Machine-learning estimates, not calculations

According to estimated r2SCAN+rVV10, orthorhombic Ta5B6(010) deposited on monoclinic Ni5Ge3(100) has a W_sep of 5.36 J m⁻².

At the estimated r2SCAN+rVV10 level, P6/mmm LaCu2(10-11) on P4/nmm LaOCl(001) (remark: this method failed a lab check: work of separation) shows a W_sep of 0.5 J m⁻².

At the estimated r2SCAN+rVV10 level, Pm-3m SmRh(111) on P-3m1 Ti2O(10-10) shows a W_sep of 3.97 J m⁻².

At the estimated r2SCAN+rVV10 level, cubic SrHg(111) deposited on CsCl-type YbPd(111) shows a W_sep of 1.81 J m⁻².